Predictions of a model fitted to DFT for materials that may not exist (not simulated directly):

crystal & symmetry & case & method & remark & result \\
\hline
amorphous Ge3Se80S17 & - & - & ML-r²SCAN+rVV10 & a learned potential made the glass & density 3.8 g/cm³ \\
Co3MnS4 & P-43m & neutral missing cobalt atom (VCo), Co-rich & ML-DFT-r2SCAN & - & formation energy 1.3 eV \\
Hg3Mo8Se16 & P-3m1 & - & ML-r²SCAN+rVV10 & - & shear modulus 23 GPa \\
GaRh3O6 & P6/mmm & - & ML-r²SCAN+U & - & estimated band gap 1.0 eV \\